Compound; Space group; Functional; Atomic volume [Å³/atom]
Mn5Co2; C2/c; ML-r2SCAN; 12.6
BaGe₃S₄; No. 6; ML-r2SCAN; 23.8
Sn₂RhTiNi₆; No. 225; ML-r2SCAN; 13.2
K₂LiRhH₆; No. 1; ML-r2SCAN; 13.4